## P2/c InTaO4(110) on Fd-3m Si(100)
ML-r2SCAN+rVV10 with HSE06 band edges results
valence band offset of InTaO4 with respect to Si: -3.74 eV

## TaTi3N [#55]
ML-DFT (r2SCAN) results
predicted energy gap: 0.00 eV

## Ca3B2Te6 [#167], (0001) facet
ML-DFT (r2SCAN) results
surface formation energy: 0.18 J/m2

## FeCoYKO6 [#2]
ML-DFT (r2SCAN) results
bulk modulus: 103 GPa

## amorphous Zr16.9Hf8.7Al8.3Si3.8O44.9N17.5
ML-r2SCAN with HSE06's shift results
remark: a learned potential made the glass; this method failed a lab check
predicted Tauc-plot optical bandgap: 3.74 eV

## AgZn2GaS4 [I-42m], (102) surface
ML-r2SCAN+rVV10 results
ionization potential: 6.09 eV

## Mn2SnPbO6 [#176], (10-10) facet
ML-DFT (r2SCAN) results
ionization potential: 4.83 eV

## Sc3BeB3S [P3m1], (01-13) surface
ML-DFT (r2SCAN) results
E_vac − EF: 3.47 eV

## V3SF5 [C2/m]
ML-r2SCAN+U results
electron effective mass: 4.7 m₀

## Pd (001)/Ti-terminated TiB2 (0001) stack
ML-r2SCAN+rVV10 results
remark: this method failed a lab check
interface separation energy: 5.81 J/m2

## TbRbP4O12 [#14], (100) facet, from the bulk band edges
ML-hybrid DFT (HSE06) results
remark: 4f levels left out
ionization potential: 8.97 eV

## Bi6Te3SI2O4 [#12]
ML-DFT (r2SCAN) results
predicted energy gap: 0.93 eV

## PbZrO3/CaTiO3 interface, coherently strained to (001)-oriented La0.5Y0.5AlO3
an ML model of a dielectric-dependent hybrid+SOC results
remark: this method failed a lab check
conduction band offset of CaTiO3 with respect to PbZrO3: -0.19 eV

## amorphous Sb48Al31Y21 oxide
ML-DFT (r2SCAN) results
remark: a learned potential made the glass
energy of formation: -2.57 eV per atom

## amorphous silicon yttrium scandium oxide (Si0.56Y0.25Sc0.19O1.78)
ML-DFT (r2SCAN) results
remark: a learned potential made the glass
predicted Eg (with band tails): 4.54 eV

## amorphous Si24.3La7.4Ca5.2O60N3.2
ML-r2SCAN+rVV10 results
remark: a learned potential made the glass
density: 3.46 g/cm3